Machine-learning estimates, not calculations

| formula | method | remark | work of separation [J/m²] |
|---|---|---|---|
| ZnSnF6(01-12) [R-3] grown on ZnSiO3(110) [C2/c] | estimated r2SCAN+rVV10 | - | 0.71 |
| ZrW2(100) [Fd-3m] grown on Ni3Sn4(001) [C2/m] | estimated r2SCAN+rVV10 | - | 3.41 |
| Im-3m Fe(110) on Pnma Ni2Si(001) | estimated r2SCAN+rVV10 | - | 4.21 |
| Fm-3m Pt(110) on Pm-3m NbIr3(110) | estimated r2SCAN+rVV10 | - | 6.75 |
| FeCo(110) [Pm-3m] grown on BaTiO3(210) [P4mm] | estimated r2SCAN+rVV10 | this method failed a lab check: work of separation | 1.77 |
| CoPt(101) [P4/mmm] grown on KCl(100) [Fm-3m] | estimated r2SCAN+rVV10 | this method failed a lab check: work of separation | 0.43 |
| SrCO3(101) [Pnma] grown on RbI(100) [Fm-3m] | estimated r2SCAN+rVV10 | - | 0.54 |
| I4/mmm WSi2(001) on Cmcm ScGe(111) | estimated r2SCAN+rVV10 | - | 2.44 |